Machine-learning estimates, not calculations

| Crystal | Theory | Remark | W$_{sep}$ [J/m^2] |
|---|---|---|---|
| Ibam V6Si5(011) on I4/mmm Ba4As2O(110) | ML-estimated r2SCAN+rVV10 | this method failed a lab check: work of separation | 1.41 |
| matlockite-type BaHCl(001) covered by tetragonal Sr$_3$Ti$_2$O$_7$(001) | ML-estimated r2SCAN+rVV10 | - | 0.28 |
| tetragonal Y$_2$BiO$_2$(101) covered by tetragonal ZrS(001) | ML-estimated r2SCAN+rVV10 | - | 0.97 |
| orthorhombic SrCaSn(100) covered by orthorhombic Cs$_2$P$_3$(001) | ML-estimated r2SCAN+rVV10 | - | 0.5 |
| C2/m TaAs2(20-1) on Pna21 MgGeN2(100) | ML-estimated r2SCAN+rVV10 | this method failed a lab check: work of separation | 1.47 |
| orthorhombic YSi(001) covered by tetragonal ZrSiSe(001) | ML-estimated r2SCAN+rVV10 | - | 1 |
| L21 Co$_2$MnGe(110) covered by hexagonal PdTe(10-10) | ML-estimated r2SCAN+rVV10 | - | 2.15 |
| tetragonal AlInP$_2$(100) [zincblende (110)] covered by α-Ta(110) | ML-estimated r2SCAN+rVV10 | this method failed a lab check: work of separation | 2.8 |
| Hf(0001) on an Y$_2$Si$_2$O$_7$(110) (thortveitite structure) substrate | ML-estimated r2SCAN+rVV10 | this method failed a lab check: a work of adhesion's change between two substrates | 1.62 |
| Pm-3m MgPd(110) on Pm-3m VRh3(100) | ML-estimated r2SCAN+rVV10 | - | 3.46 |
| Pm-3m RuAl(100) on P42/mnm GeO2(100) | ML-estimated r2SCAN+rVV10 | this method failed a lab check: work of separation | 2.95 |
| Cmcm VB(010) on P4mm BaTiO3(210) | ML-estimated r2SCAN+rVV10 | this method failed a lab check: work of separation | 2.66 |
| hexagonal InGaO$_3$(11-20) covered by cubic AgBr(100) | ML-estimated r2SCAN+rVV10 | - | 0.99 |
| trigonal SrMg$_2$As$_2$(0001) covered by hexagonal MoSe$_2$(0001) | ML-estimated r2SCAN+rVV10 | - | 0.43 |
| Pm-3m LaCd(100) on Pnma Ir2Si(001) | ML-estimated r2SCAN+rVV10 | - | 3.98 |
| monoclinic AlNbO$_4$(001) covered by tetragonal Ba$_2$CaWO$_6$(001) | ML-estimated r2SCAN+rVV10 | - | 1.13 |
| LiCoO2 (10-14) deposited on ZnSb (100) | ML-estimated r2SCAN+rVV10 | - | 0.61 |
| hexagonal Cr$_2$AlC(0001) covered by tetragonal Ti$_5$Te$_4$(110) | ML-estimated r2SCAN+rVV10 | - | 2.52 |
| P63/mmc Al5C3N(0001) on Pnma LaGaO3(110) | ML-estimated r2SCAN+rVV10 | - | 1.1 |
| rhombohedral NaN$_3$(01-12) covered by body-centered cubic Na(100) | ML-estimated r2SCAN+rVV10 | this method failed a lab check: work of separation | 0.36 |
| palmierite-type Ba$_3$V$_2$O$_8$(0001) covered by trigonal CaCd$_2$P$_2$(0001) | ML-estimated r2SCAN+rVV10 | - | 0.49 |
| ε-GaSe(0001) covered by A15 Cr$_3$Si(100) | ML-estimated r2SCAN+rVV10 | this method failed a lab check: work of separation | 1.31 |
| tetragonal BaCu$_2$O$_2$(100) covered by cubic ZrIr$_3$(111) | ML-estimated r2SCAN+rVV10 | this method failed a lab check: work of separation | 1.95 |
| tetragonal BiOF(001) covered by cubic BaSe(100) | ML-estimated r2SCAN+rVV10 | - | 0.47 |
| tetragonal ThOTe(001) covered by hexagonal Y$_5$Ge$_3$(10-10) | ML-estimated r2SCAN+rVV10 | this method failed a lab check: work of separation | 1.23 |
| tetragonal MgF$_2$(110) covered by orthorhombic TlF$_3$(010) | ML-estimated r2SCAN+rVV10 | - | 0.68 |
| half-Heusler LiAlSi(110) covered by cubic YZn(110) | ML-estimated r2SCAN+rVV10 | this method failed a lab check: work of separation | 1.86 |
| C2/m TaSb2(20-1) on Pbcn FeAl3Si2(100) | ML-estimated r2SCAN+rVV10 | - | 1.61 |
| Fm-3m Au(100) on P4/mmm CuAu(110) | ML-estimated r2SCAN+rVV10 | - | 2.68 |
| Sr(111) on a Si-terminated RuSi(111) (caesium chloride structure) substrate | ML-estimated r2SCAN+rVV10 | this method has passed no lab check, and failed one on pairs that react | 2.65 |
| Cmce Ga(111) on P42/mnm MnO2(100) | ML-estimated r2SCAN+rVV10 | this method failed a lab check: work of separation | 1.8 |
| I41/amd Sn(101) on Pm-3m PrMg(110) | ML-estimated r2SCAN+rVV10 | - | 1.92 |